ML estimates for possibly hypothetical materials (not calculations).

With ML-r2SCAN+rVV10, we obtain for BiN2F5 in Immm an estimated lowest direct bandgap including spin-orbit interaction of 3.16 eV.

With ML-r²SCAN, we obtain for Al2Ca9Fe6N4Ti3 in P4132 a σ_abs/V for a small spherical nanoparticle in water at λ = 400–700 nm of 19.2 μm²/μm³.

Calculations on BP in R-3m with ML-r²SCAN yield a r2SCAN band gap without spin-orbit coupling of 1.08 eV.

Calculations on BTa4Zn in P4/nbm with ML-r²SCAN yield a density of states at the Fermi level of 0.506 per eV per atom.

With ML-r²SCAN, we obtain for Zr4Sc4Al8Ag in C2/m a DOS at EF of 0.605 per eV per atom.

With ML-HSE06 with spin–orbit coupling, we obtain for Hg0.125Mg0.875Te/Cd0.6875Mg0.3125Te on InP(001) an estimated band gap of Hg0.125Mg0.875Te of 1.78 eV.

Calculations on BaCuGe2Zn in I-4m2 with ML-r²SCAN yield a Young's modulus E of 101 GPa.

With ML-r²SCAN, we obtain for Ir6TaTi in P-6m2 a SOC-corrected formation energy of -0.75 eV per atom.

Calculations on P4/nmm ZrSiS(001) on P-3m1 Sc2C(0001) with ML-r2SCAN+rVV10 yield a work function difference (ZrSiS minus Sc2C) of 0.70 eV.

Calculations on HPaO3 in R3m with ML-r²SCAN yield an effective mass of holes in the c direction of 1.40 mₑ.

With ML-r2SCAN+U shifted to the HSE06 gap, we obtain for Fe4Mo3O19Si2 in Pbcn an estimated blueshift of the absorption onset from the bandgap of 0.087 eV.

Calculations on C2HoNaO6 in C2/c with ML-r²SCAN yield an αh of 7.9.

Calculations on filled β-Mn-type Mo3NPt2 with ML-r²SCAN yield a solar absorptivity of the opaque material of 34.6 %.

Calculations on Cd3Cl9CsPb in Pnnm with ML-r2SCAN+rVV10 and r2SCAN yield an effective mass of the electron polaron of 1.95 mₑ.

Calculations on ZnI2 in P-3m1 with ML-r2SCAN shifted to the HSE06 gap with spin–orbit coupling yield a birefringence in the long-wavelength limit of 0.067.

With ML-r²SCAN, we obtain for IrY2Zr in Pnma a lowest Drude plasma frequency of 1.69 eV.

Calculations on AgAs4Ge2 in P21212 with ML-HSE06, of the electrons alone, at long wavelengths yield a birefringence δ of 0.296.

With ML-r²SCAN, we obtain for Cu6SrTe2 in P4/mmm a σ_abs/V for a small spherical nanoparticle in water at λ = 400–700 nm of 17.5 μm²/μm³.

Calculations on CoO3Tl2 in Cmce (at 300 K) with ML-r2SCAN+U yield a lattice thermal conductivity (kL) of 0.99 W m⁻¹ K⁻¹.

With ML-r2SCAN+rVV10 and r2SCAN, we obtain for BaMg2P2 in P-3m1 a hole polaron effective mass of 0.80 mₑ.

Calculations on Si2H6N4O in C2/c with ML-r2SCAN+rVV10 shifted to the HSE06 gap yield a Δn(589 nm) of 0.056.

With ML-r²SCAN, we obtain for LiO8ScW2 in P2/c an estimated lowest direct bandgap including spin-orbit interaction of 3.90 eV.

Calculations on Cs2O12Pu3Sr in P-1 with ML-r²SCAN yield a magnetization of 0.080 T.

Calculations on CdSSe in P213 with ML-r2SCAN+rVV10 yield a cohesive energy per atom of 2.83 eV per atom.